cubic InAs(100) on top of cubic Si(110), lattice match 4; ML-r²SCAN+rVV10 (remark: this method failed a lab check); work of separation 1.77 J/m²
rhombohedral SrZr2V2N5 in #166; ML-r2SCAN; shear modulus 138 GPa
orthorhombic Zr2Sc2Ti2TeSe in #63; ML-HSE06; estimated band gap 0.00 eV
Bi in Fm-3m, dilute S solute; ML-r2SCAN; heat of solution from its element 0.24 eV
cubic GaAs(100) on top of cubic Y2O3(110); ML-r²SCAN+rVV10 (remark: this method failed a lab check); work of separation 1.23 J/m²
hexagonal Ti13Nb2Ga3B20C in #187; ML-r2SCAN; estimated band gap 0.00 eV
triclinic NiHf2S5 in #1; ML-r²SCAN+rVV10; estimated band gap 0.37 eV
tetragonal NaPuMoO4(TeO4) in #82; ML-r2SCAN; hole mass 28.9 m_e
glassy Sb61P3Te24Se12 (at.%); ML-r²SCAN+rVV10 (remark: a learned potential made the glass); density 5.87 g/cm³
melt-quenched amorphous W81Si11P8 (at.%); ML-r2SCAN (remark: a learned potential made the glass; the modulus is about 15% above a fully relaxed glass's); Young's modulus 228 GPa
MnIr2Ga8 in C2/m; ML-r2SCAN; phonon-limited resistivity at 300 K 68 μΩ cm
triclinic Be2BAsSeS in #2; ML-HSE06; electronic permittivity 6.39
cubic PbSe(110) on top of cubic TiPtGe(100); ML-r²SCAN+rVV10 (remark: this method failed a lab check); work of separation 1.73 J/m²
β-Al1.5In0.5O3/β-Al0.5In0.25Ga1.25O3 interface on β-Al0.75In0.25GaO3(010); an ML model of a dielectric-dependent hybrid + SOC (remark: this method failed a lab check); hole barrier from the first layer into the second -0.34 eV
tetragonal BaSrAg2O4 in #123, (110) slab; ML-r2SCAN; surface energy 0.80 J/m2
tetragonal LiCoPSe4 in #82, (100) slab; ML-r²SCAN+rVV10; ionization energy 5.78 eV
hexagonal W3GeSe8 in #187, Se-site vacancy (V(Se)), in the growth regime where the defect forms most readily; ML-r²SCAN+rVV10 with HSE06 band edges (remark: further charges may be stable); formation energy with Fermi level in mid gap 2.24 eV
orthorhombic BaMn3V2F16 in #41; ML-r²SCAN+U; mean electron mass 17.2 m_e
rhombohedral Tb4Ti3O12 in #148, (11-23) slab; ML-r2SCAN; surface energy 1.25 J/m2
rhombohedral Cd4TeS3 in #160, (0001) slab; ML-r²SCAN+rVV10; ionization energy 5.54 eV
Mn solute in Ni at 500 K; ML-r2SCAN; free energy of segregation to grain boundaries -0.22 eV
PrNbO4 in C2/m, O migration by the vacancy mechanism, charge: -2, path: the easiest; ML-HSE06 on a learned potential's paths; migration barrier 0.44 eV
tetragonal Be26Si6Hg6Ge3P28 in #82, temperature: 300; ML-r2SCAN; mean lattice thermal conductivity with one isotope of each element at 300 K by the Boltzmann equation in r2SCAN 7.0 W/(m K)
orthorhombic NiZrSnSe3 in #63; ML-r²SCAN+rVV10; energy of formation -0.90 eV/atom
hexagonal Mn3Ge in #194, (10-10) slab; ML-r2SCAN; work function 4.40 eV
BiCrGeO5 in P21/c; ML-HSE06, on the structure from r²SCAN+U; electronic permittivity in HSE06 4.55
tetragonal BaTe2 in #140, Br substitutional on Te (Br(Te)); ML-r²SCAN+rVV10 with HSE06 band edges (remark: further charges may be stable); transition level above valence band (0/-1) 0.28 eV
Sb7H11IO4 in P1; ML-r²SCAN+rVV10; mean electron mass 0.98 m_e
cubic DyMgPdAg in #216; ML-r2SCAN; phonon-limited resistivity at 300 K 16.5 μΩ cm
rhombohedral ZnPdF6(0001)/orthorhombic Ag2SO4(001) heterostructure; ML-r²SCAN+rVV10 with HSE06 band edges; valence offset (film less substrate) -2.57 eV
triclinic KLiMnSe3 in #2; ML-r²SCAN+rVV10; energy of formation -1.01 eV/atom
Hf3Ca–amorphous HfO2 interface; ML-r2SCAN (remark: a learned potential made the glass; this method failed a lab check); effective work function 3.26 eV